ML estimates for materials that may not exist (not calculations).

Task: estimate the ML-r2SCAN result for GaCo2BiO6 (P2/m) (remark: without LO-TO splitting).
Answer: maximum zone-center phonon frequency (no LO-TO splitting) 697 cm-1

Task: estimate the ML-r2SCAN+rVV10 result for silicon boron oxynitride glass (B/(Si+B) = 0.24, N/(N+O) = 0.7) (remark: a learned potential made the glass).
Answer: energy of formation -1.49 eV atom⁻¹

Task: estimate the ML-r2SCAN and r2SCAN+rVV10 result for Zn6SiCl16 (I-43m).
Answer: clamped-ion dielectric permittivity ε(∞) 2.76

Task: estimate the ML-r2SCAN result for Ga3AuLa (I4mm).
Answer: plasma energy ħω_p 4.59 eV

Q: What does ML-r2SCAN give for Fe0.45Ga0.32Si0.15P0.08 glass (remark: a learned potential made the glass; the modulus is about 15% above a fully relaxed glass's)?
A: The E-modulus is 126 GPa.

Task: estimate the ML-r2SCAN result for Li and Tl on each other's sites in Li2TlF6 (P42/mnm) (charge: 0).
Answer: E_f (close antisite pair) 0.89 eV

Q: What does ML-r2SCAN+rVV10 with HSE06 band edges give for P63/mmc Hf(10-10) on P212121 Ag2GeO3(001) (remark: this method failed a lab check)?
A: The n-type barrier height is -0.14 eV.

Task: estimate the ML-HSE06 result for PtMn2S (I4/mmm).
Answer: predicted energy band gap 0.00 eV

Task: estimate the ML-r2SCAN result for a Sr3BaF8(0001) slab (P63/mcm) (from the bulk band edges).
Answer: VBM depth below vacuum 7.68 eV

Task: estimate the ML-HSE06 result for TlKSe2F10 (C2/c).
Answer: predicted energy band gap 5.67 eV

Task: estimate the ML-r2SCAN and HSE06 result for BaCu(SeO3)2 (Pmn21).
Answer: ε_s 8.8

Task: estimate the ML-r2SCAN+rVV10 result for SrSi6N8(100)/monoclinic Ga2O3(100) (remark: this method failed a lab check).
Answer: work of interfacial separation 1.69 J/m2

Q: What does ML-r2SCAN give for a neutral Se vacancy in Al3SbTe2Se (Cmc21) (under selenium-rich conditions)?
A: The defect formation energy is 3.36 eV.

Task: estimate the ML-r2SCAN result for La2YAs3RhAu3 (P1).
Answer: predicted energy band gap 0.00 eV

Task: estimate the ML-r2SCAN+rVV10 result for PdIr3La8Te4 (R-3m).
Answer: plasma energy ħω_p 2.51 eV

Task: estimate the ML-r2SCAN+rVV10 with HSE06 band edges result for a film of W(110) on shcherbinaite-structured V2O5(001).
Answer: n-type barrier height 0.37 eV

Q: What does ML-r2SCAN+rVV10 give for magnesium titanium zirconium hafnium oxynitride glass (Ti/(Mg+Ti+Zr+Hf) = 0.25, Zr/(Mg+Ti+Zr+Hf) = 0.13, Hf/(Mg+Ti+Zr+Hf) = 0.12, N/(N+O) = 0.21) (remark: a learned potential made the glass)?
A: The ρ is 4.71 g/cm^3.

Q: What does ML-r2SCAN+rVV10 give for Si0.72Zn0.25Ti0.03O1.75 glass (remark: a learned potential made the glass)?
A: The ρ is 2.77 g/cm^3.

Q: What does ML-r2SCAN+rVV10 give for an AlC3N5(110) slab (Pmmn)?
A: The VBM depth below vacuum is 6.62 eV.

Task: estimate the ML-r2SCAN result for an AuHf2C(10-11) slab (P63/mmc).
Answer: workfunction 3.82 eV

Q: What does ML-r2SCAN+U give for a ScBiO3(120) slab (Pnma)?
A: The VBM depth below vacuum is 5.58 eV.

Q: What does ML-r2SCAN give for NiLiSbO4 (Imma)?
A: The bulk modulus K is 122 GPa.

Task: estimate the ML-r2SCAN result for a neutral Al vacancy in AlYO3 (Ibca) (under aluminum-rich conditions).
Answer: defect formation energy 11.67 eV

Task: estimate the ML-r2SCAN+rVV10 result for MnAs(10-10)/CaPdF6(11-20) (remark: this method failed a lab check).
Answer: work of interfacial separation 1.84 J/m2